Estimates, from a fitted model

What's the ML-estimated thermal conductivity κ of BiLiTe2? It's 1.06 W/(m K).